Estimated by a model fitted to DFT

We ran surrogate HSE06 hybrid DFT on a pair made of a F-for-O substitution and a Co interstitial (F(O)–Co(i)) in orthorhombic hafnium oxide (HfO2) (space group Pca21) (remark: shallow levels aren't counted) and found that its charge-state transition level (−2/−3) referenced to the VBM is 5.87 eV.